Surrogate-model predictions

Calculations on B-terminated aluminium diboride-structured MgB$_{2}$(0001) with a Ga(010) overlayer with ML-predicted r2SCAN+rVV10 (remark: this method has passed no lab check, and failed one on pairs that react) yield an interfacial cleavage energy of 3.16 J/m². With ML-predicted r2SCAN+rVV10, we obtain for Ti-terminated 312 MAX-structured Ti$_{3}$AlC$_{2}$(0001) with a Li(110) overlayer (remark: this method has passed no lab check, and failed one on pairs that react) an interfacial cleavage energy of 1.93 J/m². With ML-predicted r2SCAN+rVV10, we obtain for a TiSi$_{2}$(010) (Fddd)/ScSb(100) (Fm$\bar{3}$m) stack a work of separation (WoS) of 1.54 J/m². Calculations on lithium metasilicate-structured Li$_{2}$SiO$_{3}$(100) with a Mo(110) overlayer with ML-predicted r2SCAN+rVV10 (remark: this method failed a lab check: a work of adhesion's change between two substrates) yield an interfacial cleavage energy of 0.7 J/m². With ML-predicted r2SCAN+rVV10, we obtain for a Tc(0001) (P6$_{3}$/mmc)/MoGe$_{2}$(001) (Pnma) stack a work of separation (WoS) of 4.01 J/m². With ML-predicted r2SCAN+rVV10, we obtain for a Na(110) (Im$\bar{3}$m)/K$_{2}$O(110) (Fm$\bar{3}$m) stack (remark: this method failed a lab check: work of separation) a work of separation (WoS) of 0.5 J/m². With ML-predicted r2SCAN+rVV10, we obtain for a LiPd(0001) (P$\bar{6}$m2)/Hf$_{5}$Ge$_{3}$(10$\bar{1}$0) (P6$_{3}$/mcm) stack a work of separation (WoS) of 3.99 J/m². With ML-predicted r2SCAN+rVV10, we obtain for I4/mmm Y2BiO2(101) on R-3c AlF3(11-20) (remark: this method failed a lab check: work of separation) a work of separation (WoS) of 0.87 J/m². Calculations on a MoGe$_{2}$(001) (Pnma)/BiVO$_{4}$(110) (C2/c) stack with ML-predicted r2SCAN+rVV10 (remark: this method failed a lab check: work of separation) yield a work of separation (WoS) of 1.46 J/m². With ML-predicted r2SCAN+rVV10, we obtain for a RbNdS$_{2}$(10$\bar{1}$1) (R$\bar{3}$m)/Bi$_{2}$O$_{2}$Se(103) (I4/mmm) stack a work of separation (WoS) of 0.68 J/m². Calculations on a WSi$_{2}$(101) (I4/mmm)/Nb$_{3}$Sn(110) (Pm$\bar{3}$n) stack with ML-predicted r2SCAN+rVV10 yield a work of separation (WoS) of 5.08 J/m². Calculations on a HfN(100) (Fm$\bar{3}$m)/YP(100) (Fm$\bar{3}$m) stack with ML-predicted r2SCAN+rVV10 yield a work of separation (WoS) of 1.31 J/m².